{"compound": "Mg₉Ni₃₂Sn₇C₁₅", "space_group": "P-6m2", "method": "ML-DFT-r2SCAN", "unscreened plasma energy (minimum over polarisation directions) [eV]": 1.45}
{"compound": "VCu₆Sb", "space_group": "P4/mmm", "method": "ML-DFT-r2SCAN", "unscreened plasma energy (minimum over polarisation directions) [eV]": 2.84}
{"compound": "Ge₃Ti₂Sb₃", "space_group": "P6₃/mcm", "method": "ML-DFT-r2SCAN", "unscreened plasma energy (minimum over polarisation directions) [eV]": 2.41}
{"compound": "V4Fe3Mo", "space_group": "Pmmm", "method": "ML-DFT-r2SCAN", "unscreened plasma energy (minimum over polarisation directions) [eV]": 4.27}
{"compound": "LaMn₃Bi₃", "space_group": "P6₃/m", "method": "ML-r²SCAN+rVV10", "unscreened plasma energy (minimum over polarisation directions) [eV]": 1.24}
{"compound": "Pt₄Mn₂B₃", "space_group": "Amm2", "method": "ML-DFT-r2SCAN", "unscreened plasma energy (minimum over polarisation directions) [eV]": 2.77}
{"compound": "Y₆CoCuTc₃Pd₂", "space_group": "I-4", "method": "ML-DFT-r2SCAN", "unscreened plasma energy (minimum over polarisation directions) [eV]": 2.58}
{"compound": "Mg₂Zn₁₆Ge", "space_group": "R3m", "method": "ML-DFT-r2SCAN", "unscreened plasma energy (minimum over polarisation directions) [eV]": 5.30}
{"compound": "ZrTi2Si", "space_group": "P2/m", "method": "ML-DFT-r2SCAN", "unscreened plasma energy (minimum over polarisation directions) [eV]": 2.10}
{"compound": "Ca₄FePb₃", "space_group": "Pmm2", "method": "ML-DFT-r2SCAN", "unscreened plasma energy (minimum over polarisation directions) [eV]": 0.95}
{"compound": "Ni₂CuGa", "space_group": "I4/mmm", "method": "ML-DFT-r2SCAN", "unscreened plasma energy (minimum over polarisation directions) [eV]": 5.32}
{"compound": "Co₂₄Sn₅Sb₁₀Ru₁₆", "space_group": "Cmmm", "method": "ML-DFT-r2SCAN", "unscreened plasma energy (minimum over polarisation directions) [eV]": 2.21}
{"compound": "Mg₂Zn₃Sn₂", "space_group": "C2/m", "method": "ML-DFT-r2SCAN", "unscreened plasma energy (minimum over polarisation directions) [eV]": 4.88}
{"compound": "U₂NbSn", "space_group": "Cmmm", "method": "ML-DFT-r2SCAN", "unscreened plasma energy (minimum over polarisation directions) [eV]": 2.52}
{"compound": "Mg₃ZnCo", "space_group": "C2/m", "method": "ML-DFT-r2SCAN", "unscreened plasma energy (minimum over polarisation directions) [eV]": 3.26}
{"compound": "Fe₂CuMg", "space_group": "P4/mmm", "method": "ML-DFT-r2SCAN", "unscreened plasma energy (minimum over polarisation directions) [eV]": 5.46}
{"compound": "Sr3Zn6Ga4CuPt11", "space_group": "P2/m", "method": "ML-DFT-r2SCAN", "unscreened plasma energy (minimum over polarisation directions) [eV]": 3.12}
{"compound": "Sr₄MgGa₂", "space_group": "R-3m", "method": "ML-DFT-r2SCAN", "unscreened plasma energy (minimum over polarisation directions) [eV]": 1.80}
{"compound": "BaNi₂GeSi", "space_group": "I4mm", "method": "ML-DFT-r2SCAN", "unscreened plasma energy (minimum over polarisation directions) [eV]": 3.23}
{"compound": "Ni3As2Se2", "space_group": "C2/m", "method": "ML-DFT-r2SCAN", "unscreened plasma energy (minimum over polarisation directions) [eV]": 3.66}
{"compound": "Ti₈VSb₂", "space_group": "Immm", "method": "ML-DFT-r2SCAN", "unscreened plasma energy (minimum over polarisation directions) [eV]": 1.57}
{"compound": "Sc₃W₃Ge₄", "space_group": "Amm2", "method": "ML-DFT-r2SCAN", "unscreened plasma energy (minimum over polarisation directions) [eV]": 1.87}
{"compound": "Ti3SiAg3Au13", "space_group": "Cm", "method": "ML-DFT-r2SCAN", "unscreened plasma energy (minimum over polarisation directions) [eV]": 2.27}
{"compound": "LaIn₅", "space_group": "Cmmm", "method": "ML-DFT-r2SCAN", "unscreened plasma energy (minimum over polarisation directions) [eV]": 4.86}
{"compound": "TiRhAlPt", "space_group": "Pmmm", "method": "ML-DFT-r2SCAN", "unscreened plasma energy (minimum over polarisation directions) [eV]": 3.49}
{"compound": "Sc₅Pd₆", "space_group": "Cmmm", "method": "ML-DFT-r2SCAN", "unscreened plasma energy (minimum over polarisation directions) [eV]": 3.44}
{"compound": "AlPd₂Te₂", "space_group": "C2/m", "method": "ML-DFT-r2SCAN", "unscreened plasma energy (minimum over polarisation directions) [eV]": 2.87}
{"compound": "Np₂Bi₂As₄₈S₉", "space_group": "I4/mmm", "method": "ML-r²SCAN+rVV10", "unscreened plasma energy (minimum over polarisation directions) [eV]": 0.88}
{"compound": "Pt7InAl4", "space_group": "P-3m1", "method": "ML-DFT-r2SCAN", "unscreened plasma energy (minimum over polarisation directions) [eV]": 4.63}
{"compound": "TiGa₃BiPt₁₂Rh", "space_group": "R-3m", "method": "ML-DFT-r2SCAN", "unscreened plasma energy (minimum over polarisation directions) [eV]": 2.28}
{"compound": "La₂CoPd", "space_group": "P4/mmm", "method": "ML-DFT-r2SCAN", "unscreened plasma energy (minimum over polarisation directions) [eV]": 3.80}
{"compound": "Al3Pd4In", "space_group": "I4/mmm", "method": "ML-DFT-r2SCAN", "unscreened plasma energy (minimum over polarisation directions) [eV]": 7.46}